Approximate values from a learned model for real and hypothetical materials:

Calculations on bilayer AgBiAs2Se6 with ML-r²SCAN+rVV10 (remark: this method failed a lab check) yield a work of separation of 0.292 J/m2. With ML-r²SCAN+rVV10, we obtain for bilayer Li<sub>3</sub>TeO<sub>3</sub>(OF) (remark: this method failed a lab check) a work of separation of 0.364 J/m2. With ML-r²SCAN+rVV10, we obtain for bilayer Bi<sub>2</sub>S<sub>3</sub> (remark: this method failed a lab check) a work of separation of 0.271 J/m2. With ML-r²SCAN+rVV10, we obtain for bilayer Sr<sub>2</sub>NiO<sub>2</sub>I<sub>2</sub> (remark: this method failed a lab check) a work of separation of 0.267 J/m2. Calculations on bilayer NbAlTe4 with ML-r²SCAN+rVV10 (remark: this method failed a lab check) yield a work of separation of 0.314 J/m2. With ML-r²SCAN+rVV10, we obtain for bilayer SbS<sub>2</sub> (remark: this method failed a lab check) a work of separation of 0.318 J/m2. Calculations on bilayer FeBr<sub>2</sub> with ML-r²SCAN+rVV10 (remark: this method failed a lab check) yield a work of separation of 0.214 J/m2. Calculations on bilayer HfSeTe with ML-r²SCAN+rVV10 (remark: this method failed a lab check) yield a work of separation of 0.292 J/m2. With ML-r²SCAN+rVV10, we obtain for a bilayer of CdSO₃(H₂O) (remark: this method failed a lab check) a work of separation of 0.349 J/m2. With ML-r²SCAN+rVV10, we obtain for bilayer Cr<sub>3</sub>Se<sub>4</sub> (remark: this method failed a lab check) a work of separation of 0.368 J/m2. With ML-r²SCAN+rVV10, we obtain for bilayer Nb<sub>2</sub>PSe<sub>2</sub> (remark: this method failed a lab check) a work of separation of 0.390 J/m2. With ML-r²SCAN+rVV10, we obtain for bilayer AuSe (remark: this method failed a lab check) a work of separation of 0.400 J/m2. Calculations on bilayer CoPS<sub>3</sub> with ML-r²SCAN+rVV10 (remark: this method failed a lab check) yield a work of separation of 0.294 J/m2. With ML-r²SCAN+rVV10, we obtain for bilayer GeTe<sub>2</sub> (remark: this method failed a lab check) a work of separation of 0.334 J/m2. Calculations on bilayer Nb<sub>2</sub>GeTe<sub>4</sub> with ML-r²SCAN+rVV10 (remark: this method failed a lab check) yield a work of separation of 0.328 J/m2. With ML-r²SCAN+rVV10, we obtain for bilayer Mg<sub>2</sub>Tl<sub>2</sub>Se<sub>5</sub> (remark: this method failed a lab check) a work of separation of 0.284 J/m2. Calculations on bilayer MgCu<sub>3</sub>Br<sub>2</sub>(OH)<sub>6</sub> with ML-r²SCAN+rVV10 (remark: this method failed a lab check) yield a work of separation of 0.684 J/m2. With ML-r²SCAN+rVV10, we obtain for bilayer MoMgTeO<sub>6</sub> (remark: this method failed a lab check) a work of separation of 0.513 J/m2. Calculations on bilayer LiHf<sub>2</sub>O<sub>4</sub>(OH) with ML-r²SCAN+rVV10 (remark: this method failed a lab check) yield a work of separation of 0.559 J/m2. With ML-r²SCAN+rVV10, we obtain for bilayer GaSeTe (remark: this method failed a lab check) a work of separation of 0.277 J/m2. With ML-r²SCAN+rVV10, we obtain for the 1T-Nb<sub>2</sub>GeS<sub>2</sub> homobilayer (remark: this method failed a lab check) a work of separation of 0.412 J/m2. With ML-r²SCAN+rVV10, we obtain for bilayer HfZrSe<sub>4</sub> (remark: this method failed a lab check) a work of separation of 0.285 J/m2. Calculations on bilayer NbOsSe<sub>4</sub> with ML-r²SCAN+rVV10 (remark: this method failed a lab check) yield a work of separation of 0.366 J/m2. With ML-r²SCAN+rVV10, we obtain for a bilayer of PtCdAs₃ (remark: this method failed a lab check) a work of separation of 0.463 J/m2.